A fitted model's guesses for materials that may not exist (not calculations):

Calculations on a Pb(001) coating on ZnTiO₃(0001) with ML-r2SCAN+rVV10 with HSE06 band edges yield an electron barrier of 1.9 eV.
With ML-r2SCAN+rVV10 with HSE06 band edges, we obtain for Re(0001) on BeO(10−10) (wurtzite structure) an electron barrier of 5.4 eV.
With ML-r2SCAN+rVV10 with HSE06 band edges, we obtain for a Ta(110) coating on Li-terminated LiAlO₂(101) an electron barrier of 1.6 eV.
With ML-r2SCAN+rVV10 with HSE06 band edges, we obtain for a Ce(001) coating on bixbyite-type In₂O₃(110) an electron barrier of -0.6 eV.
With ML-r2SCAN+rVV10 with HSE06 band edges, we obtain for a Zn(0001) coating on LiAlO₂(100) an electron barrier of 2.3 eV.
With ML-r2SCAN+rVV10 with HSE06 band edges, we obtain for TiAl(101) on PbF2(111) (fluorite structure) an electron barrier of 1.9 eV.
Calculations on Mg(0001) on MgAl2O4(001) (spinel structure) with ML-r2SCAN+rVV10 with HSE06 band edges yield an electron barrier of 2.3 eV.
Calculations on an Ir(001) coating on MgSiN₂(100) with ML-r2SCAN+rVV10 with HSE06 band edges yield an electron barrier of 3.5 eV.